Estimated by a model fitted to DFT

{"compound": "Al (111)/Nb2GaC (0001) stack", "method": "estimated r2SCAN+rVV10", "work of separation [J/m²]": 3.9}
{"compound": "F-43m SiC(100) on Pnnm OsP2(101)", "method": "estimated r2SCAN+rVV10", "work of separation [J/m²]": 3.95}
{"compound": "Ni3N (0001)/ZrGe (001) stack", "method": "estimated r2SCAN+rVV10", "work of separation [J/m²]": 3.43}
{"compound": "P63/mmc Re(0001) on Pnma ScAlO3(100)", "method": "estimated r2SCAN+rVV10", "remark": "this method failed a lab check: work of separation", "work of separation [J/m²]": 1.73}
{"compound": "Fm-3m Cu(111) on Cmcm ZrSi2(010)", "method": "estimated r2SCAN+rVV10", "work of separation [J/m²]": 3.43}
{"compound": "Cu (100)/TaP (001) stack", "method": "estimated r2SCAN+rVV10", "work of separation [J/m²]": 4.11}
{"compound": "FeNi (100)/Ni3Sn4 (20-1) stack", "method": "estimated r2SCAN+rVV10", "work of separation [J/m²]": 3.09}
{"compound": "Cr (110)/GaN (10−10) (wurtzite structure)", "method": "estimated r2SCAN+rVV10", "remark": "this method failed its lab check", "work of separation [J/m²]": 2.98}
{"compound": "Ti2O (01-11)/Co2MnGe (100) stack", "method": "estimated r2SCAN+rVV10", "work of separation [J/m²]": 3.97}
{"compound": "In (101)/ThO2 (111) (fluorite structure)", "method": "estimated r2SCAN+rVV10", "remark": "this method failed a lab check: a work of adhesion's change between two substrates", "work of separation [J/m²]": 0.54}
{"compound": "Nb3Au (111)/V2O5 (001) stack", "method": "estimated r2SCAN+rVV10", "remark": "this method failed a lab check: work of separation", "work of separation [J/m²]": 3.99}
{"compound": "Pb (111)/YAlO3 (010) (orthorhombic perovskite structure)", "method": "estimated r2SCAN+rVV10", "remark": "this method failed a lab check: a work of adhesion's change between two substrates", "work of separation [J/m²]": 1.13}
{"compound": "Mg (0001)/NaCl (110) (rock salt structure)", "method": "estimated r2SCAN+rVV10", "remark": "this method failed a lab check: a work of adhesion's change between two substrates", "work of separation [J/m²]": 0.33}
{"compound": "hexagonal Co (10-11)/AlF3 (0001) stack", "method": "estimated r2SCAN+rVV10", "remark": "this method failed a lab check: work of separation", "work of separation [J/m²]": 0.47}
{"compound": "Ba (110)/ScPO4 (100) (zircon structure)", "method": "estimated r2SCAN+rVV10", "remark": "this method failed a lab check: a work of adhesion's change between two substrates", "work of separation [J/m²]": 0.81}
{"compound": "VB (001)/CsH (100) stack", "method": "estimated r2SCAN+rVV10", "remark": "this method failed a lab check: work of separation", "work of separation [J/m²]": 0.77}
{"compound": "IrGe4 (10-11)/Ta5B6 (010) stack", "method": "estimated r2SCAN+rVV10", "work of separation [J/m²]": 3.3}
{"compound": "As2Te3 (100)/SnSe2 (0001) stack", "method": "estimated r2SCAN+rVV10", "work of separation [J/m²]": 0.22}
{"compound": "SrMg2Sb2 (10-11)/BaMg2Bi2 (10-11) stack", "method": "estimated r2SCAN+rVV10", "work of separation [J/m²]": 1}
{"compound": "I-42d ZnSnP2(110) on Pm-3m KMgH3(110)", "method": "estimated r2SCAN+rVV10", "work of separation [J/m²]": 1.09}
{"compound": "I-42m Cu2ZnGeSe4(101) on Ibam Ba2ZnSb2(110)", "method": "estimated r2SCAN+rVV10", "work of separation [J/m²]": 1.01}
{"compound": "R-3m PtCoO2(0001) on Cmcm YSi(111)", "method": "estimated r2SCAN+rVV10", "work of separation [J/m²]": 5.1}
{"compound": "cubic La (100)/K2MgH4 (001) stack", "method": "estimated r2SCAN+rVV10", "remark": "this method failed a lab check: work of separation", "work of separation [J/m²]": 0.53}
{"compound": "Sr (001)/CaZrO3 (001) (orthorhombic perovskite structure)", "method": "estimated r2SCAN+rVV10", "remark": "this method failed a lab check: a work of adhesion's change between two substrates", "work of separation [J/m²]": 0.77}